Estimates from a network trained on simulations (not calculations).

We ran ML-DFT (r2SCAN) on the TaNi₂Ga/SiGe (001) interface and found that its interface energy is 0.6 J m-2.
We ran ML-DFT (r2SCAN) on the LaRu₂/InGaP₂ (110) interface and found that its interface energy is -1.7 J m-2.
We ran ML-DFT (r2SCAN) on Ta5B6 on SiGe(001) and found that its interface energy is 1.7 J m-2.
We ran ML-DFT (r2SCAN) on Ag3In on diamond(001) and found that its interface energy is 4.7 J m-2.